fcc Cu, Cu<sub>i</sub> diffusion, path: the easiest
functional: ML-r2SCAN on a learned potential's paths
activation barrier for hopping: 0.1 eV

tetragonal Cu<sub>2</sub>SbGaTe<sub>4</sub> in I-42m, tetragonal, Cu<sub>i</sub> diffusion, ion charge: 1, path: the easiest
functional: ML-HSE06 on a learned potential's paths
activation barrier for hopping: 0.2 eV

monoclinic Sc<sub>3</sub>Hf<sub>2</sub>N<sub>4</sub> in C2/m, monoclinic, N vacancy (Vac<sub>N</sub>) diffusion, path: the easiest
functional: ML-r2SCAN on a learned potential's paths
activation barrier for hopping: 3.5 eV

trigonal HfSc<sub>3</sub>Ti<sub>21</sub>Mo<sub>7</sub>N<sub>40</sub> in P3m1, trigonal, Ti<sub>i</sub> diffusion, path: the easiest
functional: ML-r2SCAN on a learned potential's paths
activation barrier for hopping: 2.0 eV

trigonal Bi<sub>2</sub>Sb<sub>4</sub>Te<sub>9</sub> in P-3m1, trigonal, Sb vacancy (Vac<sub>Sb</sub>) diffusion, ion charge: 1, path: the easiest
functional: ML-HSE06 on a learned potential's paths
activation barrier for hopping: 1.5 eV

monoclinic GaHfO<sub>3</sub> in P2<sub>1</sub>/c, monoclinic, O<sub>i</sub> diffusion, ion charge: -2, path: the easiest
functional: ML-r2SCAN+U on a learned potential's paths
activation barrier for hopping: 1.1 eV

trigonal Cr<sub>2</sub>Si in P31m, trigonal, Si<sub>i</sub> diffusion, path: the easiest
functional: ML-r2SCAN on a learned potential's paths
activation barrier for hopping: 0.8 eV

In4Sb3As in P-43m, In migration by the interstitial mechanism, path: the easiest
functional: ML-r2SCAN+rVV10 on a learned potential's paths
activation barrier for hopping: 0.7 eV

antiperovskite Ca<sub>3</sub>SbN, Ca<sub>i</sub> diffusion, ion charge: 2, path: the easiest
functional: ML-r2SCAN on a learned potential's paths
activation barrier for hopping: 0.4 eV

TiMg in Pm-3m, Mg migration by the interstitial mechanism, path: the easiest
functional: ML-r2SCAN on a learned potential's paths
activation barrier for hopping: 0.0 eV

tetragonal TiTaVO<sub>6</sub> in P4<sub>2</sub>nm, tetragonal, Ti<sub>i</sub> diffusion, ion charge: 1, path: the easiest
functional: ML-r2SCAN on a learned potential's paths
activation barrier for hopping: 1.5 eV

monoclinic Cd<sub>3</sub>Ni<sub>3</sub>SbP in P2<sub>1</sub>/c, monoclinic, Ni vacancy (Vac<sub>Ni</sub>) diffusion, path: the easiest
functional: ML-r2SCAN on a learned potential's paths
activation barrier for hopping: 1.2 eV

orthorhombic Zn<sub>2</sub>(TiO<sub>3</sub>)I<sub>2</sub> in Pccn, orthorhombic, Zn<sub>i</sub> diffusion, ion charge: 2, path: the easiest
functional: ML-r2SCAN+rVV10 on a learned potential's paths
activation barrier for hopping: 0.5 eV

hexagonal ScRuP in P-62m, hexagonal, Ru vacancy (Vac<sub>Ru</sub>) diffusion, path: the easiest
functional: ML-r2SCAN on a learned potential's paths
activation barrier for hopping: 3.0 eV

monoclinic Gd<sub>6</sub>SnRu<sub>3</sub>C<sub>3</sub> in C2, monoclinic, Ru<sub>i</sub> diffusion, path: the easiest
functional: ML-r2SCAN on a learned potential's paths
activation barrier for hopping: 0.7 eV

orthorhombic YTh<sub>4</sub> in Immm, orthorhombic, Th vacancy (Vac<sub>Th</sub>) diffusion, path: the easiest
functional: ML-r2SCAN on a learned potential's paths
activation barrier for hopping: 0.7 eV

monoclinic BeCdCl<sub>4</sub> in Pm, monoclinic, Cl<sub>i</sub> diffusion, ion charge: -1, path: the easiest
functional: ML-HSE06 on a learned potential's paths
activation barrier for hopping: 0.2 eV

BeSe in F-43m, Be migration by the interstitial mechanism, charge: 2, path: the easiest
functional: ML-r2SCAN on a learned potential's paths
activation barrier for hopping: 0.6 eV

monoclinic Cu<sub>2</sub>CdSiSSe<sub>3</sub> in Cm, monoclinic, Cu<sub>i</sub> diffusion, ion charge: 1, path: the easiest
functional: ML-HSE06 on a learned potential's paths
activation barrier for hopping: 0.2 eV

SrTi4O9 in Pmmn, Sr migration by the vacancy mechanism, charge: 2, path: the easiest
functional: ML-HSE06 on a learned potential's paths
activation barrier for hopping: 1.5 eV

C7H10B2O5 in P-1, O migration by the vacancy mechanism, charge: -2, path: the easiest
functional: ML-r2SCAN on a learned potential's paths
activation barrier for hopping: 1.3 eV

AuGeTe in P-3m1, Te migration by the interstitial mechanism, path: the easiest
functional: ML-r2SCAN on a learned potential's paths
activation barrier for hopping: 0.3 eV

inverse perovskite Ba<sub>3</sub>SiO, Ba<sub>i</sub> diffusion, ion charge: 2, path: the easiest
functional: ML-HSE06 on a learned potential's paths
activation barrier for hopping: 0.1 eV

rhombohedral PtGeO<sub>3</sub> in R-3, rhombohedral, O vacancy (Vac<sub>O</sub>) diffusion, ion charge: -2, path: the easiest
functional: ML-r2SCAN+U on a learned potential's paths
activation barrier for hopping: 1.5 eV

orthorhombic Al<sub>2</sub>Ge<sub>2</sub>S<sub>7</sub> in Ima2, orthorhombic, Ge<sub>i</sub> diffusion, ion charge: 2, path: the easiest
functional: ML-r2SCAN on a learned potential's paths
activation barrier for hopping: 0.7 eV

HfNb3NiRu in P-1, Ni migration by the interstitial mechanism, path: the easiest
functional: ML-r2SCAN on a learned potential's paths
activation barrier for hopping: 0.6 eV

cubic Eu<sub>3</sub>S<sub>4</sub> in I-43d, cubic, Eu vacancy (Vac<sub>Eu</sub>) diffusion, path: the easiest
functional: ML-r2SCAN+rVV10 on a learned potential's paths
activation barrier for hopping: 1.6 eV

orthorhombic BaGeO<sub>3</sub> in Pnma, orthorhombic, Ba<sub>i</sub> diffusion, ion charge: 2, path: the easiest
functional: ML-HSE06 on a learned potential's paths
activation barrier for hopping: 0.5 eV

rhombohedral Ba<sub>2</sub>Ni<sub>2</sub>In in R-3m, rhombohedral, Ni<sub>i</sub> diffusion, path: the easiest
functional: ML-r2SCAN on a learned potential's paths
activation barrier for hopping: 0.7 eV

tetragonal Bi<sub>2</sub>OSe<sub>2</sub> in P4/nmm, tetragonal, Bi vacancy (Vac<sub>Bi</sub>) diffusion, ion charge: 3, path: the easiest
functional: ML-r2SCAN+rVV10 on a learned potential's paths
activation barrier for hopping: 0.8 eV

hexagonal Fe<sub>3</sub>In<sub>10</sub> in P6<sub>3</sub>/mmc, hexagonal, In<sub>i</sub> diffusion, path: the easiest
functional: ML-r2SCAN on a learned potential's paths
activation barrier for hopping: 0.4 eV